Surrogate-model predictions for real and hypothetical materials (not first-principles results)

## LiRu2N2 (Cmce, No. 64)
ML-DFT-r2SCAN results
formation energy: -0.13 eV/atom

## TbIn4Ga3Cu3Pt5 (R3m, No. 160)
ML-DFT-r2SCAN results
plasma energy ħω_p: 5.02 eV